Estimated by a model fitted to DFT

crystal & symmetry & system & functional & remark & result \\
\hline
BN & F-43m & Mo on B's site next to O on N's site & ML-predicted HSE06 & shallow levels aren't counted & (2+/+) defect level above the top of the valence band 2.51 eV \\
α-quartz SiO$_{2}$ & - & Ag on the Si site adjacent to Ga on the Si site & estimated HSE06 & shallow levels aren't counted & (2-/3-) defect level above the top of the valence band 4.31 eV \\
hexagonal La2O3 & P-3m1 & Ag on La's site next to Mo on La's site & ML-HSE06 & shallow levels aren't counted & (3-/4-) defect level above the top of the valence band 4.96 eV \\
baddeleyite (ZrO$_{2}$) & - & F on the O site adjacent to C in an interstitial position & estimated HSE06 & shallow levels aren't counted & (-/3-) defect level above the top of the valence band 5.15 eV \\
bixbyite In$_{2}$O$_{3}$ & - & Mo$_\text{i}$ migration, +2 charge state & surrogate r²SCAN & - & migration barrier 1.64 eV \\
HfZrO4 & Pc & Mn on Zr's site next to interstitial H, an ordered alloy & ML-HSE06 & - & binding energy of the complex (Mn$_\text{Zr}^{2+}$ + H$_\text{i}^{+}$ → (Mn$_\text{Zr}$-H$_\text{i}$)$^{3+}$, energy cost of separating the pair) 0.01 eV \\
diamond cubic Si & Fd$\bar{3}$m & Ag on a lattice site adjacent to Cr in an interstitial position & ML-predicted HSE06 & - & binding energy of the complex (Ag$_\text{Si}^{2-}$ + Cr$_\text{i}^{+}$ → (Ag$_\text{Si}$-Cr$_\text{i}$)$^{-}$, energy cost of separating the pair) 1.64 eV \\
beta-Ga$_{2}$O$_{3}$ & C2/m & Ca on the Ga site adjacent to Mn in an interstitial position & ML-predicted HSE06 & shallow levels aren't counted & (2+/+) defect level above the top of the valence band 1.85 eV \\
InGaZnO4 & P2/m & Ag on In's site next to Li on Zn's site, an ordered alloy & estimated HSE06 & - & binding energy of the complex (Fermi energy at the conduction band edge, energy cost of separating the pair) -0.64 eV \\
diamond-cubic Ge & Fd-3m & Bi on Ge's site next to I on Ge's site & estimated HSE06 & shallow levels aren't counted & (+/0) defect level above the top of the valence band 0.55 eV \\
fluorite CeO$_{2}$ & - & N on the O site adjacent to Y on the Ce site & estimated HSE06 & - & binding energy of the complex (neutral defects, energy cost of separating the pair) 1.42 eV \\
wurtzite GaN & P63mc & Cd on Ga's site next to Y on Ga's site & surrogate HSE06 & shallow levels aren't counted & (0/-) defect level above the top of the valence band 0.5 eV \\